Surrogate-model predictions

Calculations on Im-3m Fe(110) on I4/m Hf5Te4(110) with estimated r2SCAN+rVV10 yield an ideal work of separation (W_sep) of 2.2 J m-2. Calculations on an AlGaAs2(001) (P-4m2) [zincblende (100)]/ZnCr2O4(100) (Fd-3m) junction with estimated r2SCAN+rVV10 yield an ideal work of separation (W_sep) of 1.7 J m-2.